These calculated values have been blurred a little, so none is exact.

Note that the approximate r²SCAN solute segregation energy at the strongest trapping site for Sc in Ag at 550 K is about -0.34 eV.
Approximate r²SCAN puts the solute segregation energy at the strongest trapping site for tungsten in copper at 400 K at about -0.7 eV.
In this work, the solute segregation energy at the strongest trapping site for rhenium in cobalt at 450 K at the approximate r²SCAN level is -0.47 eV.
Our approximate r²SCAN estimate of the solute segregation energy at the strongest trapping site for Tc-doped hcp-Co at 400 K is -0.44 eV.
The entry for palladium in copper at 550 K records the approximate r²SCAN solute segregation energy at the strongest trapping site as -0.21 eV.
Checked the approximate r²SCAN solute segregation energy at the strongest trapping site for copper in gold at 400 K and got about -0.38 eV.
Result for Ge in Cu at 750 K, approximate r²SCAN level, solute segregation energy at the strongest trapping site: about -0.26 eV.
The solute segregation energy at the strongest trapping site that approximate r²SCAN assigns to rhodium in nickel at 850 K is about -0.49 eV.
